crystal  symmetry  system  method  adsorption energy of H by RPBE [eV]
Nb-Al compound Nb2Al3  Pmmn, no. 59  (001) surface  ML-RPBE  -0.18